Rough figures, taken from calculations and perturbed at random

Q: What does approximate HSE06 give for a Bi–N defect pair (Bi_Si–Nᵢ) in diamond cubic Si [Fd-3m]?
A: The E_bind for Bi_Si (q = +1) + Nᵢ (q = +1) -> (Bi_Si–Nᵢ) (q = +2) (> 0 is attractive) is 0.15 eV.

Q: What does approximate HSE06 give for a N–Si defect pair (NO–SiIn) in bixbyite In₂O₃ [Ia-3] (remark: N_O–Si_In(+5) has rearranged away from the named sites; N_O–Si_In(+5) may not be converged; the host may rearrange around N_O–Si_In(+5))?
A: The E_bind for N_O (q = +4) + Si_In (q = +1) -> (N_O–Si_In) (q = +5) (> 0 is attractive) is 0.35 eV.

Q: What does approximate HSE06 give for a Ga–Ga defect pair (GaZr–GaZr) in monoclinic ZrO₂ [P2₁/c]?
A: The E_bind for Ga_Zr (q = 0) + Ga_Zr (q = 0) -> (Ga_Zr–Ga_Zr) (q = 0) (> 0 is attractive) is 1.99 eV.

Task: estimate the approximate HSE06 result for a Sc–H defect pair (Sc_Al–Hᵢ) in wurtzite AlN.
Answer: E_bind for Sc_Al (q = 0) + Hᵢ (q = -1) -> (Sc_Al–Hᵢ) (q = -1) (> 0 is attractive) 0.92 eV

Q: What does approximate HSE06 give for N on C's site next to a vacancy of Si in 4H-SiC [P63mc] (remark: N_C–v_Si can rearrange into a lower defect; v_Si can rearrange into a lower defect)?
A: The E_bind for N_C (q = +1) + V_Si (q = 0) -> (N_C–V_Si) (q = +1) (> 0 is attractive) is 0.95 eV.

Task: estimate the approximate HSE06 result for a Ge–P defect pair (GeSi–PSi) in beta-Si₃N₄.
Answer: E_bind for neutral pair from neutral constituents (> 0 is attractive) 0.34 eV

Task: estimate the approximate HSE06 result for a Ge–O defect pair (Ge_Al–Oᵢ) in alpha-Al₂O₃.
Answer: E_bind for Ge_Al (q = +1) + Oᵢ (q = 0) -> (Ge_Al–Oᵢ) (q = +1) (> 0 is attractive) 0.03 eV

Task: estimate the approximate HSE06 result for a Ga–Te defect pair (GaAs–TeAs) in zinc-blende GaAs [F-43m].
Answer: E_bind for EF at midgap (> 0 is attractive) 0.58 eV

Task: estimate the approximate HSE06 result for an O–vacancy defect pair (ON–VN) in Si₂N₂O [Cmc2₁] (remark: v_N can rearrange into a lower defect).
Answer: E_bind for O_N (q = +1) + V_N (q = +1) -> (O_N–V_N) (q = +2) (> 0 is attractive) -0.23 eV

Q: What does approximate HSE06 give for a F–H defect pair (Fᵢ–Hᵢ) in zinc-blende Si₀.₅Ge₀.₅ [F-43m] (ordered alloy) (remark: F_i can rearrange into a lower defect)?
A: The E_bind for neutral pair from neutral constituents (> 0 is attractive) is 1.98 eV.

Q: What does approximate HSE06 give for Ca on Hf's site next to S on O's site in monoclinic HfO2 [P21/c] (remark: the host may rearrange around Ca_Hf(0))?
A: The E_bind for neutral pair from neutral constituents (> 0 is attractive) is 3.19 eV.

Task: estimate the approximate HSE06 result for a Ca–P defect pair (CaGa–PN) in hexagonal GaN (remark: Ca_Ga–P_N can rearrange into a lower defect).
Answer: E_bind for neutral pair from neutral constituents (> 0 is attractive) -0.04 eV

Task: estimate the approximate HSE06 result for a N–N defect pair (NO–NO) in cubic Sc₂O₃.
Answer: E_bind for neutral pair from neutral constituents (> 0 is attractive) 1.43 eV

Q: What does approximate HSE06 give for N on O's site next to a vacancy of O in α-quartz SiO2 [P3221] (remark: N_O–v_O(+1) has rearranged away from the named sites)?
A: The E_bind for N_O (q = 0) + V_O (q = +1) -> (N_O–V_O) (q = +1) (> 0 is attractive) is 3.93 eV.

Task: estimate the approximate HSE06 result for a Sn–O defect pair (Sn_Ga–Oᵢ) in InGaZnO₄ [P2/m] (ordered alloy).
Answer: E_bind for Sn_Ga (q = +1) + Oᵢ (q = -2) -> (Sn_Ga–Oᵢ) (q = -1) (> 0 is attractive) 1.61 eV

Q: What does approximate HSE06 give for a N–Nb defect pair (NS–NbW) in tungstenite (WS₂) [P6₃/mmc]?
A: The E_bind for N_S (q = 0) + Nb_W (q = -1) -> (N_S–Nb_W) (q = -1) (> 0 is attractive) is -0.23 eV.

Q: What does approximate HSE06 give for a vacancy–vacancy defect pair (VAs–VB) in c-BAs (remark: v_As–v_B can rearrange into a lower defect; v_As(+1) can rearrange into a lower defect)?
A: The E_bind for V_As (q = +1) + V_B (q = 0) -> (V_As–V_B) (q = +1) (> 0 is attractive) is 2.2 eV.

Task: estimate the approximate HSE06 result for a Cl–vacancy defect pair (ClS–VZn) in zinc-blende ZnS.
Answer: E_bind for neutral pair from neutral constituents (> 0 is attractive) 3.54 eV

Task: estimate the approximate HSE06 result for a F–Y defect pair (FO–YHf) in zircon-type HfSiO₄.
Answer: E_bind for F_O (q = +1) + Y_Hf (q = 0) -> (F_O–Y_Hf) (q = +1) (> 0 is attractive) 0.19 eV

Task: estimate the approximate HSE06 result for Cl on O's site next to S on O's site in β-Ga2O3 [C2/m].
Answer: E_bind for EF at midgap (> 0 is attractive) -0.24 eV

Q: What does approximate HSE06 give for a P–Ta defect pair (PS–TaMo) in 2H-MoS₂ [P6₃/mmc]?
A: The E_bind for P_S (q = -1) + Ta_Mo (q = -1) + 2 h⁺ -> (P_S–Ta_Mo) (q = 0) (> 0 is attractive) is -0.36 eV.

Q: What does approximate HSE06 give for an Y–vacancy defect pair (YLa–VO) in hexagonal La₂O₃?
A: The E_bind for Y_La (q = 0) + V_O (q = 0) -> (Y_La–V_O) (q = 0) (> 0 is attractive) is 0.15 eV.

Task: estimate the approximate HSE06 result for a P–Si defect pair (PGe–SiGe) in diamond-cubic Ge.
Answer: E_bind for P_Ge (q = +1) + Si_Ge (q = 0) -> (P_Ge–Si_Ge) (q = +1) (> 0 is attractive) 0.1 eV